# ML estimates for materials that may not exist (not calculations)

ML-r²SCAN+rVV10 run on rhenium(0001)/zinc blende-type boron nitride (110) interface (remark: this method failed a lab check) finished: work of separation = 2.29 J/m²